Ca4SnAs4 (P-43n), (211) surface by ML-r2SCAN => ionization energy 3.65 eV
(110)-oriented quicklime surface (I4₁md) by ML-r2SCAN => ionization energy 4.00 eV
(100)-oriented Cs₂NaBiO₃ surface (P2₁/m) by ML-r2SCAN => ionization energy 3.41 eV
Na2Mo2O7 (Cmce), (110) surface by ML-r2SCAN => ionization energy 7.43 eV
(110)-oriented CaReN₃ surface (C2/c) by ML-r2SCAN => ionization energy 5.41 eV
BNbO4 (Pbcn), (001) surface by ML-r2SCAN+rVV10 => ionization energy 8.30 eV
Rb2NaYBr6 (P21/c), (010) surface by ML-r2SCAN => ionization energy 6.94 eV
(110)-oriented boron trioxide surface (Cmc2₁) by ML-r2SCAN => ionization energy 8.15 eV
OsGeTeBr (Pnma), (100) surface by ML-r2SCAN => ionization energy 5.32 eV
(100)-oriented K₂MgCl₂F₂ surface (Fd3̄m) by ML-r2SCAN+rVV10 => ionization energy 6.48 eV
(001)-oriented neodymium pyrogermanate surface (P4₃2₁2) by ML-r2SCAN+rVV10 (remark: 4f levels left out) => ionization energy 5.81 eV
(001)-oriented Ce₂HfTi₃O₁₂ surface (P2₁2₁2) by ML-r2SCAN+rVV10 => ionization energy 7.40 eV
BaAsO3 (P1), (001) surface by ML-r2SCAN+rVV10 => ionization energy 5.30 eV
(112̄3)-oriented palmierite-type strontium orthovanadate surface by ML-r2SCAN+rVV10 => ionization energy 6.46 eV
(201̄)-oriented InTl₂Al₂Sb₅ surface (C2) by ML-r2SCAN+rVV10 => ionization energy 4.69 eV
(110)-oriented Zn₄Te₃Se surface (Pmn2₁) by ML-r2SCAN+rVV10 => ionization energy 5.59 eV
(201̄)-oriented Sm₂SiO₅ surface (C2/c) by ML-r2SCAN+rVV10 (remark: 4f levels left out) => ionization energy 6.35 eV
(100)-oriented La₆CdCu₂SiS₁₃ surface (P2₁/m) by ML-r2SCAN+rVV10 => ionization energy 5.13 eV
Ba3Y2Mg2O8 (I4/mmm), (101) surface by ML-r2SCAN => ionization energy 4.17 eV
(001)-oriented germanium diselenide surface (P2₁/c) by ML-r2SCAN+rVV10 => ionization energy 6.10 eV
(011̄1)-oriented Sc₂O₂Se surface (P3̄m1) by ML-r2SCAN => ionization energy 4.98 eV
Li3MgAlSnO6 (C2), (001) surface by ML-r2SCAN => ionization energy 4.56 eV
Mg3TeO6 (P4/mmm), (101) surface by ML-r2SCAN => ionization energy 6.38 eV
(101̄)-oriented GeSb₂Se₇ surface (P2₁/c) by ML-r2SCAN+rVV10 => ionization energy 5.57 eV